Compound & Symmetry & System & Functional & Remark & Result \\
\hline
non-crystalline Ti$_{0.39}$Si$_{0.34}$Ta$_{0.27}$O$_{1.252}$N$_{0.589}$ & - & - & an ML model of a learned potential & - & density 4.83 g/cc \\
non-crystalline Si$_{0.83}$Sc$_{0.13}$Ta$_{0.04}$O$_{1.422}$N$_{0.355}$ & - & - & an ML model of a learned potential & - & density 2.80 g/cc \\
monolayer Bi2Te3 on Rh(100) & - & - & ML-r2SCAN+rVV10 & - & rigid work of separation 3.07 J m⁻² \\
rhombohedral Al$_4$C$_3$(0001) grown on cubic GaAs(111)B & - & - & ML-r2SCAN+rVV10 with HSE06 band edges & - & barrier height for holes going from Al$_4$C$_3$ to GaAs -0.85 eV \\
GaSb(100) with a ScB$_2$ overlayer & - & - & ML-r2SCAN with HSE06 band edges & this method failed a lab check & E$_c$ − E$_F$ at the interface 0.34 eV \\
monoclinic FNa & Cc, monoclinic & (100) slab, from the bulk band edges & ML-hybrid DFT (HSE06) & - & ionisation energy 8.22 eV \\
monoclinic AgAs$_2$CoO$_7$ & P2$_1$/c, monoclinic & (110) slab & ML-r2SCAN+U & - & ionisation energy 7.14 eV \\
non-crystalline 59.1TiO$_2$–33.3HfO$_2$–7.5Nb$_2$O$_5$ (mol%) & - & - & ML-r2SCAN+rVV10 & a learned potential made the glass & density 5.81 g/cc \\
trigonal CaO$_2$H$_2$(0001)/monoclinic MgMoO$_4$(110) junction & - & - & ML-r2SCAN+rVV10 & this method failed a lab check & separation work 0.50 J m⁻² \\
RhSi on InAs(001) & - & - & ML-DFT (r2SCAN) & - & specific interface energy γ$_i$ 1.21 J m⁻² \\
tetragonal BeNSbTh & P4/nmm, tetragonal & - & ML-DFT (r2SCAN) & - & modulus of rigidity (G) 37.5 GPa \\
Hf7ZrO16 & P-1 & Te on Hf's site & ML-hybrid DFT (HSE06) & further charges may be stable & (0/+1) level relative to the valence band maximum 1.77 eV \\
monoclinic S$_3$Zr & P2$_1$/c, monoclinic & S vacancy defect, growth conditions most conducive to defect formation & ML-r2SCAN+rVV10 with HSE06 band edges & further charges may be stable & E$_{form}$ (E$_F$ at midgap) 0.30 eV \\
orthorhombic F$_4$Na$_2$OTe & Cmcm, orthorhombic & - & ML-DFT (r2SCAN) & - & ε(0) 6.08 \\
monoclinic Fe$_5$Ge$_2$O$_{12}$ & C2/m, monoclinic & Fe vacancy hopping, ion charge: 3, path: the easiest & ML-HSE06 on a learned potential's paths & - & migration barrier E$_m$ 1.36 eV \\
YRh2Si4 & Pnma & - & ML-DFT (r2SCAN) & - & ω$_p$ 3.00 eV \\
rhombohedral I$_6$K$_2$O$_{18}$Ti & R-3, rhombohedral & - & ML-DFT (r2SCAN) & - & modulus of rigidity (G) 22.3 GPa \\
Sr5Se2(AsSe4)2 & P21 & (100) surface & ML-DFT (r2SCAN) & - & ionisation energy 4.92 eV \\
1L α-In$_2$Se$_3$ (octahedral In down) supported on IrO$_2$(110) & - & - & ML-r2SCAN+rVV10 with HSE06 band edges & this method failed a lab check & E$_c$ − E$_F$ at the interface 0.13 eV \\
amorphous SiO$_2$/HfO$_2$ gate stack with 10.9×10¹⁴ cations/cm² in its 50% Ho–50% V oxide dipole layer & - & - & ML-DFT (r2SCAN) & a learned potential made the glass; this method failed a lab check; the HfO2 is largely crystalline & ΔV$_{th}$ -0.197 V \\
non-crystalline Hf$_{0.54}$Al$_{0.46}$O$_{1.332}$N$_{0.292}$ & - & - & ML-DFT (r2SCAN) & a learned potential made the glass & static dielectric constant ε$_0$ 15.8 \\
monoclinic GeMgO$_3$ & C2/m, monoclinic & (001) slab, from the bulk band edges & ML-DFT (r2SCAN) & - & ionisation energy 7.73 eV \\
P63/mmc Be(10-11) on Pm-3m BaZrO3(100) & - & - & ML-r2SCAN+rVV10 & this method failed a lab check & separation work 1.34 J m⁻² \\
I41/amd TiO2(112) on P-421m BaSe3(001) & - & - & ML-r2SCAN+rVV10 with HSE06 band edges & - & barrier height for holes going from TiO$_2$ to BaSe$_3$ -2.15 eV \\